crystal	symmetry	method	C<sub>abs</sub>/V of a small sphere in water (400–700 nm) [μm²/μm³]
CrPd<sub>12</sub>Ga<sub>3</sub>	#123	ML-r2SCAN	14.8
Ba<sub>4</sub>CuAl<sub>5</sub>	#123	ML-r2SCAN	20.2
CaAg<sub>8</sub>Al<sub>4</sub>	#139	ML-r2SCAN	18.6
Zn<sub>2</sub>HfRh<sub>3</sub>	#65	ML-r2SCAN	13.8
Ti<sub>4</sub>Sr<sub>2</sub>N	#227	ML-r2SCAN	20.0
Ba<sub>2</sub>PdAg	#11	ML-r2SCAN	24.7
Zr<sub>3</sub>Mn<sub>3</sub>Fe<sub>3</sub>Rh	#81	ML-r2SCAN	12.8
Mg<sub>2</sub>CuAg	#123	ML-r2SCAN	11.4
NiGa<sub>2</sub>	#139	ML-r2SCAN	15.6
Ga<sub>4</sub>ZrTa<sub>4</sub>	#87	ML-r2SCAN	12.3
Ir4Cu7Au	P-3m1	ML-r2SCAN	14.8
La<sub>3</sub>Pd<sub>4</sub>Si<sub>4</sub>	#71	ML-r2SCAN	21.1
Sr2Al6Ge3	P-62m	ML-r2SCAN	9.2
Mo<sub>2</sub>FeAs<sub>2</sub>	#71	ML-r2SCAN	10.8
Dy3Co10PdPt8	Cmcm	ML-r2SCAN	13.8
Sc<sub>5</sub>RuAl<sub>4</sub>	#123	ML-r2SCAN	12.8
Ge<sub>2</sub>NiAu<sub>6</sub>	#65	ML-r2SCAN	16.7
MgNi5Pd2	I4/mmm	ML-r2SCAN	17.1
Ti<sub>11</sub>Zn<sub>4</sub>Ni<sub>2</sub>Ag<sub>2</sub>	#26	ML-r2SCAN	14.7
Sn<sub>14</sub>Ir<sub>22</sub>PdSe<sub>18</sub>	#1	ML-r2SCAN	10.0
SrCa<sub>6</sub>Mg<sub>6</sub>Ag<sub>4</sub>	#12	ML-r2SCAN	38.5
Ca<sub>3</sub>Rh<sub>3</sub>Ga	#63	ML-r2SCAN	18.8
TiRhCuCa	#107	ML-r2SCAN	16.9
Zr<sub>2</sub>V<sub>3</sub>Co	#216	ML-r2SCAN	12.0
La<sub>3</sub>YZr<sub>8</sub>	#160	ML-r2SCAN	13.5
La3SCu8	R3m	ML-r2SCAN	17.5
Ir<sub>5</sub>ZnTe	#123	ML-r2SCAN	11.0
La<sub>2</sub>MgNi<sub>3</sub>Zn<sub>4</sub>	#115	ML-r2SCAN	18.6
Sn<sub>2</sub>Mo<sub>2</sub>As<sub>3</sub>P<sub>2</sub>Pd<sub>5</sub>	#1	ML-r2SCAN	12.0
Y<sub>3</sub>Mg<sub>11</sub>Sn<sub>4</sub>	#51	ML-r2SCAN	13.1
NiPd4ZnIn2	P4/mmm	ML-r2SCAN	23.1
Ce<sub>2</sub>PuPbSeN<sub>3</sub>	#225	ML-r2SCAN	8.82